Machine-learning estimates, not calculations

P63/mmc TiSe(10-10) on Ia-3 Sc2O3(100) was studied in ML-r²SCAN+rVV10 (remark: this method failed a lab check: work of separation), where its work of separation W_sep equals 1.4 J/m^2.